Surrogate-model predictions

β-Si3N4, Ge replacing a Si atom beside Be on the Si site
functional: surrogate HSE06
binding energy (positive if they attract) (Be_Si(-2) + Ge_Si(-2) → Be_Si–Ge_Si(-4)): -1.46 eV

Hf0.5Zr0.5O2 in hafnia's polar orthorhombic form, with Hf and Zr in alternate (001) planes, Sb_Zr substitution next to a Hf vacancy
functional: estimated HSE06
neutral-state association energy: 3.19 eV

2H-WSe2 in P63/mmc, 1NN complex of Cd on the W sublattice with a vacant Se site
functional: ML-estimated HSE06
reaction energy gain for Cd_W(-2) + v_Se(0) → Cd_W–v_Se(-2): 0.73 eV

In0.5Ga0.5As, with In and Ga in alternate (001) planes (the real alloy is mostly random), F_As substitutional defect immediately neighbouring the Cu interstitial
functional: ML-estimated HSE06
binding energy (attraction positive) for F_As(+2) + Cu_i(+1) → F_As–Cu_i(+3): -0.41 eV